Estimated by a model fitted to DFT

formula & theory & remark & work of separation [J/m²] \\
\hline
Sb(0001) in contact with polar orthorhombic hafnia-type ZrO2(110) & ML-predicted r²SCAN+rVV10 & this method failed a lab check: a work of adhesion's change between two substrates & 0.51 \\
SrSe(100) covered by Sr3SiO(010) & ML-predicted r²SCAN+rVV10 & - & 0.65 \\
Ti3Se4(11-20) covered by ScNi2(100) & ML-predicted r²SCAN+rVV10 & - & 1.98 \\
TmN(100) covered by MgH2(100) & ML-predicted r²SCAN+rVV10 & - & 0.7 \\
P21/c LaTaO4(100) on Pnma CaZrO3(001) & ML-predicted r²SCAN+rVV10 & - & 1.53 \\
CuSe2(010) covered by Ti2O(10-10) & ML-predicted r²SCAN+rVV10 & - & 4.45 \\
AlTaO4(001) covered by CuAu(101) & ML-predicted r²SCAN+rVV10 & this method failed a lab check: work of separation & 1.04 \\
hexagonal GaN(0001)A covered by CoSi2(111) & ML-predicted r²SCAN+rVV10 & this method failed a lab check: work of separation & 3.57 \\
Sb2Te3(0001) covered by ZrSe3(001) & ML-predicted r²SCAN+rVV10 & - & 0.3 \\
Pb(001) in contact with C49-type TiSi2(010) & ML-predicted r²SCAN+rVV10 & this method has passed no lab check, and failed one on pairs that react & 1.3 \\
Pt2Te3(0001) covered by Ni3N(0001) & ML-predicted r²SCAN+rVV10 & - & 1.97 \\
MoN(10-11) covered by Pd4Se(100) & ML-predicted r²SCAN+rVV10 & - & 3.16 \\
SrMg2As2(10-11) covered by Na3P(0001) & ML-predicted r²SCAN+rVV10 & - & 0.7 \\
ZrSe2(0001) covered by Ba3SnO(100) & ML-predicted r²SCAN+rVV10 & this method failed a lab check: work of separation & 1.48 \\
AlSb(110) covered by Mo(100) & ML-predicted r²SCAN+rVV10 & this method failed a lab check: work of separation & 3.01 \\
ZnPdF6(0001) covered by fcc Co(111) & ML-predicted r²SCAN+rVV10 & this method failed a lab check: work of separation & 2.56 \\
PrBr3(10-11) covered by PrOBr(001) & ML-predicted r²SCAN+rVV10 & - & 0.27 \\
YNiSb(110) covered by CuInTe2(001) & ML-predicted r²SCAN+rVV10 & - & 1.61 \\
I4/mcm Mo2B(001) on C2/m Gd3BiO3(100) & ML-predicted r²SCAN+rVV10 & this method failed a lab check: work of separation & 2.74 \\
GaSb(111)A covered by GeS(100) & ML-predicted r²SCAN+rVV10 & - & 0.44 \\
Ba3In2O6(001) covered by TbMg(100) & ML-predicted r²SCAN+rVV10 & this method failed a lab check: work of separation & 2.71 \\
CaZrO3(001) covered by CsAu(110) & ML-predicted r²SCAN+rVV10 & - & 0.81 \\
Pd(001) in contact with corundum-type In2O3(11−20) & ML-predicted r²SCAN+rVV10 & this method failed a lab check: a work of adhesion's change between two substrates & 1.65 \\
ZrS2(0001) covered by HoTe(100) & ML-predicted r²SCAN+rVV10 & this method failed a lab check: work of separation & 0.83 \\